Machine-learning estimates, not calculations

With ML-HSE06, we obtain for a nearest-neighbor pair of an iron interstitial and hafnium on the silicon site in β-Si3N4 (remark: shallow levels aren't counted) a depth of the -1/-2 level below the CBM of 0.95 eV.
Calculations on Ag on Si's site next to N on Si's site in silicon with estimated HSE06 (remark: shallow levels aren't counted) yield a +1/0 transition level relative to the CBM (downward) of 0.95 eV.